Learned estimates of DFT results for possibly hypothetical materials.

With an ML model of a dielectric-dependent hybrid + spin-orbit coupling, we obtain for a β-Ga₂O₃/β-Al₀.₂₅In₀.₅Ga₁.₂₅O₃ heterostructure on a (2̄01) β-Al₀.₂₅Ga₁.₇₅O₃ substrate (remark: this method failed a lab check) an electron barrier from the first layer into the second of -0.08 eV.